Estimates, from a fitted model

# ML-estimated volume per atom [Å³]; ML-estimated formation enthalpy [eV/atom]
CrULi₂I₂O₁₂, 14.25, -1.68
V₀.₂Np₀.₈O₂, 13.07, -3.46
AgFe₅NpO₁₁F, 11.66, -1.92
Be₉ThRb₂P₃, 15.88, -0.34
K₃U₂P₄AuO₁₉, 15.43, -2.62
CuCsThO₃, 20.4, -2.60
UAg₂Si₄O₁₂, 13.75, -2.68
ThRb₂P₂O₈, 15.86, -3.04
P2/m K2GaUTe4, 35.3, -1.01
PuCs₂Br₅, 39.0, -2.08
KUAu5O12F, 14.86, -1.01
Na2U3Te2O14, 15.41, -2.54
Cr3Np, 14.89, 0.04
Pu0.95Bi0.05O2, 13.31, -3.55
TlU₂, 25.2, 0.03
U₃K₂O₆, 16.45, -3.16